Predictions of a model fitted to DFT for real and hypothetical materials.

[ML-r²SCAN] Al2BSbW2 in Cmcm, Al and W on each other's sites, charge: 0: E_f (close antisite pair) = 2.10 eV
[ML-r²SCAN] Sr2LiSiO4F in P21/m, Sr/O site exchange, charge: 0: E_f (close antisite pair) = 9.04 eV